Calculated results with some random noise added

* monoclinic HfO2 (space group P21/c), copper atom at an interstitial site beside strontium replacing a hafnium atom: approximate HSE06 (remark: the host may rearrange around Sr_Hf(0)) charge-conserving binding energy for Sr_Hf(0) + Cu_i(+2) → Sr_Hf–Cu_i(+2) 0.41 eV
* AlN, Al-site La with an adjacent Al vacancy in the -3 charge state, wurtzite: approximate r2SCAN migration barrier (within the (0 0 1) plane) 2.95 eV
* 4H-SiC (space group P63mc), P occupying one Si site adjacent to a vacant Si site: approximate HSE06 (remark: P_Si–v_Si can rearrange into a lower defect; v_Si can rearrange into a lower defect) charge-conserving binding energy for P_Si(+1) + v_Si(-3) → P_Si–v_Si(-2) 1.71 eV
* quartz (SiO2) (space group P3221), Hf_Si-F_i pair: approximate HSE06 (remark: the host may rearrange around Hf_Si–F_i(0); Hf_Si–F_i can rearrange into a lower defect) 0/-1 level, VBM-referenced 1.61 eV